Machine-learning estimates, not calculations

Q: What does ML-HSE06 give for the nearest-neighbour configuration of interstitial O and Cr at an interstitial site in 4H-SiC in P63mc (remark: shallow levels aren't counted)?
A: The thermodynamic +1/0 level above the valence band is 2 eV.

Task: estimate the surrogate HSE06 result for Mg on Hf's site next to Mo on Hf's site in HfO2 in Pca21 (remark: shallow levels aren't counted).
Answer: +2/0 thermodynamic level (from VBM) 0.89 eV

Q: What does surrogate HSE06 give for W substituting for Zr in the first coordination shell of La at a site normally held by Zr in Hf0.5Zr0.5O2 in hafnia's polar orthorhombic form, with Hf and Zr in alternate (001) planes (remark: shallow levels aren't counted)?
A: The E(-2/-3) − E_VBM is 5.11 eV.

Task: estimate the ML-predicted DFT-HSE06 result for a defect pair of interstitial vanadium and interstitial Si in Si (remark: shallow levels aren't counted).
Answer: (+/0) charge transition level above the VBM 0.78 eV

Task: estimate the ML-predicted HSE06 result for one As atom in place of a host Al atom and the Nb_Al substitutional defect side by side in theta-Al2O3 (remark: shallow levels aren't counted).
Answer: position of the +2/+1 level above the VBM 3.13 eV